Machine-learning estimates, not calculations

| Formula | Method | Ideal work of separation (W_sep) [J m⁻²] |
|---|---|---|
| I4/mmm OsAl2(101) on Fm-3m CrN(100) | ML-estimated r2SCAN+rVV10 | 2.47 |
| SrGa₄(103) grown on ZrB₂(112̄0) | ML-estimated r2SCAN+rVV10 | 2.46 |
| Li₂S(110) grown on InGaP₂(112) [zincblende (110)] | ML-estimated r2SCAN+rVV10 | 1.21 |
| Cu₆Sn₅(100) grown on In(110) | ML-estimated r2SCAN+rVV10 | 1.26 |